Neural-network predictions for possibly hypothetical materials (not calculations):

Crystal & Space group & Theory & Solar energy absorption of an opaque layer [%] \\
\hline
Ca$_{2}$Au$_{2}$Sc & P4/mbm & ML-r2SCAN meta-GGA & 35.6 \\
La$_{8}$Zn$_{5}$Co$_{5}$Ag$_{2}$Pt$_{4}$ & Pmma & ML-r2SCAN meta-GGA & 41.1 \\
Ge$_{4}$Te$_{2}$Ir$_{3}$Pd & Pmc2$_{1}$ & ML-r2SCAN+rVV10 & 51.6 \\
CaSc2Ga4 & Immm & ML-r2SCAN meta-GGA & 47.3 \\
BaPt$_{2}$Ga$_{2}$ & Fddd & ML-r2SCAN meta-GGA & 45.0 \\
Hf$_{2}$SiN & P4/mmm & ML-r2SCAN meta-GGA & 39.1 \\
Pt2FeSb & P4/mmm & ML-r2SCAN meta-GGA & 39.6 \\
Ag$_{2}$CoF$_{6}$ & P4$_{2}$/mnm & ML-r2SCAN meta-GGA & 82.0 \\
La$_{2}$Ir$_{4}$InP$_{3}$ & P-4m2 & ML-r2SCAN meta-GGA & 50.5 \\
Pd$_{2}$AgGeSc$_{2}$ & Fmmm & ML-r2SCAN meta-GGA & 46.5 \\
ThAsTe & I4/mmm & ML-r2SCAN+rVV10 & 55.7 \\
Mg6AgSi6 & Immm & ML-r2SCAN meta-GGA & 40.0 \\
Ba$_{4}$Mn$_{3}$Al & Pmm2 & ML-r2SCAN meta-GGA & 50.3 \\
LaZr$_{3}$C$_{2}$ & P-3m1 & ML-r2SCAN meta-GGA & 48.2 \\
Co$_{3}$AsMgGe$_{3}$ & R3 & ML-r2SCAN meta-GGA & 50.1 \\
YCu4Si2 & I4/mmm & ML-r2SCAN meta-GGA & 43.5 \\